Ba2HfMnS5 (space group #36) (at 300 K) was studied in ML-DFT (r2SCAN), where its lattice thermal conductivity κ_pure of isotopically pure material equals 1.62 W/m-K.
Within ML-DFT (r2SCAN), MgNd4OSe6 (space group #186) (at 300 K) is found to have a lattice thermal conductivity κ_pure of isotopically pure material of 0.77 W/m-K.
RbKSiS3 (space group C2/m) (at 300 K) was studied in ML-r²SCAN+rVV10, where its lattice thermal conductivity κ_pure of isotopically pure material equals 0.72 W/m-K.
V2Zn3BiSbO11 (space group Cmcm) (at 300 K) was studied in ML-DFT (r2SCAN), where its lattice thermal conductivity κ_pure of isotopically pure material equals 1.98 W/m-K.
Within ML-DFT (r2SCAN), AgCr3GaLaS8 (space group #5) (at 300 K) is found to have a lattice thermal conductivity κ_pure of isotopically pure material of 2.13 W/m-K.
Within ML-DFT (r2SCAN), BaIn2O4 (space group #14) is found to have a direction-averaged phonon thermal conductivity of the isotopically pure crystal at 300 K from the Boltzmann transport equation with r2SCAN of 1.49 W/m-K.
Within ML-r²SCAN+rVV10, Se5SrZn4 (space group #198) (at 300 K) is found to have a lattice thermal conductivity κ_pure of isotopically pure material of 1.53 W/m-K.
Within ML-r²SCAN+rVV10, Ba15O17Zr (space group #25) is found to have a direction-averaged phonon thermal conductivity of the isotopically pure crystal at 300 K from the Boltzmann transport equation with r2SCAN of 1.80 W/m-K.
CrGe2O8Pa (space group #12) (at 300 K) was studied in ML-r²SCAN+U, where its lattice thermal conductivity κ_pure of isotopically pure material equals 14.8 W/m-K.
K3Po3Si (space group #15) (temperature: 300) was studied in ML-DFT (r2SCAN), where its direction-averaged phonon thermal conductivity of the isotopically pure crystal at 300 K from the Boltzmann transport equation with r2SCAN equals 0.36 W/m-K.
Within ML-r²SCAN+U, HfO8Sb2Zn (space group #65) (at 300 K) is found to have a lattice thermal conductivity κ_pure of isotopically pure material of 13.2 W/m-K.
Within ML-DFT (r2SCAN), Sr2Ga2(B2O5)(BO3)2 (space group C2/c) (at 300 K) is found to have a lattice thermal conductivity κ_pure of isotopically pure material of 2.07 W/m-K.
HoRbS2 (space group #166) (at 300 K) was studied in ML-r²SCAN+rVV10, where its lattice thermal conductivity κ_pure of isotopically pure material equals 4.7 W/m-K.
Within ML-DFT (r2SCAN), AsLi9P2S12 (space group #146) (temperature: 300) is found to have a direction-averaged phonon thermal conductivity of the isotopically pure crystal at 300 K from the Boltzmann transport equation with r2SCAN of 1.26 W/m-K.
GeNa2O6W (space group #166) was studied in ML-DFT (r2SCAN), where its direction-averaged phonon thermal conductivity of the isotopically pure crystal at 300 K from the Boltzmann transport equation with r2SCAN equals 3.7 W/m-K.
BiRhSe3 (space group #62) was studied in ML-r²SCAN+rVV10, where its direction-averaged phonon thermal conductivity of the isotopically pure crystal at 300 K from the Boltzmann transport equation with r2SCAN equals 3.10 W/m-K.
ClMnO4S (space group #15) (at 300 K) was studied in ML-r²SCAN+U, where its lattice thermal conductivity κ_pure of isotopically pure material equals 2.49 W/m-K.
Within ML-DFT (r2SCAN), SnLa2ZnO5 (space group I4/mcm) (temperature: 300) is found to have a direction-averaged phonon thermal conductivity of the isotopically pure crystal at 300 K from the Boltzmann transport equation with r2SCAN of 1.81 W/m-K.
Cu4O8RaSr (space group #65) (temperature: 300) was studied in ML-DFT (r2SCAN), where its direction-averaged phonon thermal conductivity of the isotopically pure crystal at 300 K from the Boltzmann transport equation with r2SCAN equals 11.2 W/m-K.
Within ML-DFT (r2SCAN), Ba4N2Se (space group Cmcm) (at 300 K) is found to have a lattice thermal conductivity κ_pure of isotopically pure material of 0.92 W/m-K.
Within ML-r²SCAN+rVV10, Mg6Cd3Te8S (space group Fdd2) (at 300 K) is found to have a lattice thermal conductivity κ_pure of isotopically pure material of 3.14 W/m-K.
Within ML-DFT (r2SCAN), F24Mg8Ra3Sr (space group #14) (temperature: 300) is found to have a direction-averaged phonon thermal conductivity of the isotopically pure crystal at 300 K from the Boltzmann transport equation with r2SCAN of 1.61 W/m-K.
Within ML-DFT (r2SCAN), S4Sr2Th (space group #55) is found to have a direction-averaged phonon thermal conductivity of the isotopically pure crystal at 300 K from the Boltzmann transport equation with r2SCAN of 3.8 W/m-K.
BaCoNd2S5 (space group #140) (at 300 K) was studied in ML-DFT (r2SCAN), where its lattice thermal conductivity κ_pure of isotopically pure material equals 1.51 W/m-K.
Within ML-DFT (r2SCAN), O7Ti2Zn3 (space group #36) (at 300 K) is found to have a lattice thermal conductivity κ_pure of isotopically pure material of 2.84 W/m-K.
palladium dioxide (space group #205) was studied in ML-DFT (r2SCAN), where its direction-averaged phonon thermal conductivity of the isotopically pure crystal at 300 K from the Boltzmann transport equation with r2SCAN equals 59 W/m-K.
Within ML-DFT (r2SCAN), Cu6NbS8V (space group #115) is found to have a direction-averaged phonon thermal conductivity of the isotopically pure crystal at 300 K from the Boltzmann transport equation with r2SCAN of 5.7 W/m-K.
GaInNa2O4 (space group #164) was studied in ML-DFT (r2SCAN), where its direction-averaged phonon thermal conductivity of the isotopically pure crystal at 300 K from the Boltzmann transport equation with r2SCAN equals 7.9 W/m-K.
Within ML-DFT (r2SCAN), IrPSi (space group #146) (temperature: 300) is found to have a direction-averaged phonon thermal conductivity of the isotopically pure crystal at 300 K from the Boltzmann transport equation with r2SCAN of 34 W/m-K.
Cs2K2NiSe3Te3 (space group #11) (temperature: 300) was studied in ML-DFT (r2SCAN), where its direction-averaged phonon thermal conductivity of the isotopically pure crystal at 300 K from the Boltzmann transport equation with r2SCAN equals 0.37 W/m-K.
Within ML-r²SCAN+rVV10, Mg4Be3HgTe4Se4 (space group R3m) (at 300 K) is found to have a lattice thermal conductivity κ_pure of isotopically pure material of 5.3 W/m-K.
CaSeO4 (space group P6222) (at 300 K) was studied in ML-DFT (r2SCAN), where its lattice thermal conductivity κ_pure of isotopically pure material equals 2.66 W/m-K.